Surrogate-model predictions for known or invented materials (not calculations).

Crystal; Space group; Theory; Largest squared thickness coupling factor [%]
Ge2O3(SeO4); Pmn2_1; ML-r2SCAN+rVV10 and r2SCAN; 5.49
BaSrMgAsP; Cmc21; ML-r2SCAN+rVV10 and r2SCAN; 4.79
La3Y3Al2Sn2S14; P6_3; ML-r2SCAN and HSE06; 6.11
ScSi2TaO8; P2_1; ML-r2SCAN; 0.88
Ga2Te3 (gallium sesquitelluride); Imm2; ML-r2SCAN+rVV10 and r2SCAN; 0.75
In8CuSe15SN7; P2; ML-r2SCAN+rVV10 and r2SCAN; 0.90
La3AlVS7; P63; ML-r2SCAN and PBEsol+U; 17.73
La3(TeO6)(BO3); P6_3; ML-r2SCAN; 0.26